compound & space group & functional & estimated Eg^dir [eV] \\
\hline
CdSb2Se4 & No. 12 & ML-HSE06 & 1.35 \\
BiMoO4Cl & No. 12 & ML-HSE06 & 4.28 \\
calcium bismuth scandium oxide Ca2BiScO6 & No. 14 & ML-HSE06 & 4.05 \\
lithium yttrium bromide LiYBr4 & No. 13 & ML-HSE06 & 5.06 \\
hafnium tin oxide HfSn2O6 & No. 58 & ML-r²SCAN & 2.75 \\
BaAlSi5O2N7 & No. 1 & ML-r²SCANh & 5.34 \\
Rb5NbS4F2 & No. 38 & ML-HSE06 & 3.60 \\
cesium uranium niobium oxide CsUNbO6 & No. 74 & ML-r²SCAN & 2.03 \\
C14H14F2CuN2O & No. 4 & ML-r²SCAN+rVV10 & 1.79 \\
carbon disulfide & No. 122 & ML-r²SCAN+rVV10 & 2.48 \\
SrLuAgTe3 & C222 & ML-r²SCAN+rVV10 & 1.23 \\
SiH4FMgNa3O7P2 & No. 11 & ML-r²SCAN+rVV10 & 5.98 \\
sodium barium cadmium bromide Na2BaCdBr6 & No. 146 & ML-HSE06 & 4.51 \\
Ba4P2IF & No. 166 & ML-r²SCAN+rVV10 & 1.38 \\
potassium europium bromide KEuBr3 & No. 1 & ML-HSE06 & 3.25 \\
Na2BaCdI6 & R3 & ML-HSE06 & 3.61 \\